Note: every value here is a machine-learned estimate of the named method's result; none was calculated or measured. Some random noise has been added.

In this work, the segregation energy (dopant energy at the best interface site minus that inside the semiconductor) for one carbon atom in place of a host Si atom at the interface of SiGe (110) with an overlayer of Ba (remark: an idealized interface) at the estimated r2SCAN meta-GGA level is about -0.6 eV.
The dopant segregation energy (positive if the dopant prefers the semiconductor interior to every interface site) for an interface between YIn3 and Ge (111) containing indium at a site normally held by Ge (remark: an idealized interface), according to estimated r2SCAN meta-GGA, is -0.8 eV.
The entry for carbon on a host lattice site at the boundary between SiGe (100) and a film of Ti (remark: an idealized interface) records the estimated r2SCAN meta-GGA best-site segregation energy (interface minus semiconductor interior) as -1.33 eV.
Modelling substitutional antimony on the Si site at an interface site in the Pd/Si (111) stack (remark: an idealized interface) with estimated r2SCAN meta-GGA, one finds that the interfacial dopant segregation energy is -0.96 eV.
